Estimates, from a fitted model

Columns: ML-estimated thermal conductivity [W/(m K)]; ML-estimated bulk modulus [GPa]; ML-estimated Debye temperature [kelvin]
BaCdS3, 0.91, 43, 220
RbTiSe2, 1.08, 42, 220
Co6.05Ni2.95S8, 7.3, 100, 390
NaGd(WO4)2, 2.93, 110, 330
Tb9Sb16Cl3, 8.4, 70, 220
BaLiP7Si3Cu3, 2.10, 78, 400
RbSn3I3O11, 1.37, 47, 240
CsLaTi2H2O7, 1.16, 59, 350
CaS3, 2.28, 42, 320
AgLaTi2O6, 1.51, 150, 460
KBiTe3 (R-3), 0.63, 23, 140
Hf0.69Ti0.31C2, 19.5, 210, 570
Mg0.1Mo1.899Lu0.001O4, 10.3, 220, 570
Ca4ErBi3O10, 1.32, 67, 310
BeAl1.98Cr0.02O4, 28.6, 240, 1000
Tm3GaCuS7, 1.26, 78, 290